# Machine-learning estimates for materials that may not exist (not calculations)

When amorphous SiO2/HfO2 with an oxide layer of 50% Dy and 50% Pa is calculated with ML-r²SCAN (remark: a learned potential made the glass; this method failed a lab check; the HfO2 is largely crystalline), the change in threshold voltage is -0.183 V.
We ran ML-r²SCAN on a-SiO2/(Tc,Zr)Ox/a-HfO2 (Tc:Zr = 50:50 in the interlayer) (remark: a learned potential made the glass; this method failed a lab check; the HfO2 is largely crystalline) and found that its change in threshold voltage is -0.204 V.
We ran ML-r²SCAN on a-SiO2/(Ca,Zr)Ox/a-HfO2 (Ca:Zr = 50:50 in the interlayer) (remark: a learned potential made the glass; this method failed a lab check; the HfO2 is largely crystalline) and found that its change in threshold voltage is -0.494 V.
We ran ML-r²SCAN on amorphous SiO2/HfO2 with an oxide layer of 50% Ge and 50% Pr (remark: a learned potential made the glass; this method failed a lab check; the HfO2 is largely crystalline) and found that its change in threshold voltage is -0.338 V.
When a-SiO2/(Ca,Sm)Ox/a-HfO2 (Ca:Sm = 50:50 in the interlayer) is calculated with ML-r²SCAN (remark: a learned potential made the glass; this method failed a lab check; the HfO2 is largely crystalline), the change in threshold voltage is -0.722 V.
When the a-SiO2/cerium oxide/a-HfO2 heterostructure with an interlayer cation sheet density of 3.6×10¹⁴ cm⁻² is calculated with ML-r²SCAN (remark: a learned potential made the glass; this method failed a lab check; the HfO2 is largely crystalline), the change in threshold voltage is -0.486 V.
When a-SiO2/(Ta,Rb)Ox/a-HfO2 (Ta:Rb = 75:25 in the interlayer) is calculated with ML-r²SCAN (remark: a learned potential made the glass; this method failed a lab check; the HfO2 is largely crystalline), the change in threshold voltage is -0.809 V.
When a-SiO2/(Y,Pm)Ox/a-HfO2 (Y:Pm = 75:25 in the interlayer) is calculated with ML-r²SCAN (remark: a learned potential made the glass; this method failed a lab check; the HfO2 is largely crystalline), the change in threshold voltage is -0.435 V.
When a-SiO2/(La,Ag)Ox/a-HfO2 (La:Ag = 75:25 in the interlayer) is calculated with ML-r²SCAN (remark: a learned potential made the glass; this method failed a lab check; the HfO2 is largely crystalline), the change in threshold voltage is -0.815 V.
When amorphous SiO2/HfO2 with an oxide layer of 50% Pr and 50% Ta is calculated with ML-r²SCAN (remark: a learned potential made the glass; this method failed a lab check; the HfO2 is largely crystalline), the change in threshold voltage is -0.326 V.
When a-SiO2/(Al,Tm)Ox/a-HfO2 (Al:Tm = 50:50 in the interlayer) is calculated with ML-r²SCAN (remark: a learned potential made the glass; this method failed a lab check; the HfO2 is largely crystalline), the change in threshold voltage is -0.090 V.
We ran ML-r²SCAN on a-SiO2/(Sc,Tb)Ox/a-HfO2 (Sc:Tb = 75:25 in the interlayer) (remark: a learned potential made the glass; this method failed a lab check; the HfO2 is largely crystalline) and found that its change in threshold voltage is -0.199 V.
When a-SiO2/(Nb,Li)Ox/a-HfO2 (Nb:Li = 75:25 in the interlayer) is calculated with ML-r²SCAN (remark: a learned potential made the glass; this method failed a lab check; the HfO2 is largely crystalline), the change in threshold voltage is -0.434 V.
We ran ML-r²SCAN on a-SiO2/(Ca,Sm)Ox/a-HfO2 (Ca:Sm = 75:25 in the interlayer) (remark: a learned potential made the glass; this method failed a lab check; the HfO2 is largely crystalline) and found that its change in threshold voltage is -0.793 V.
We ran ML-r²SCAN on a-SiO2/(Sc,U)Ox/a-HfO2 (Sc:U = 75:25 in the interlayer) (remark: a learned potential made the glass; this method failed a lab check; the HfO2 is largely crystalline) and found that its change in threshold voltage is -0.141 V.
When a-SiO2/(Ta,Y)Ox/a-HfO2 (Ta:Y = 50:50 in the interlayer) is calculated with ML-r²SCAN (remark: a learned potential made the glass; this method failed a lab check; the HfO2 is largely crystalline), the change in threshold voltage is -0.194 V.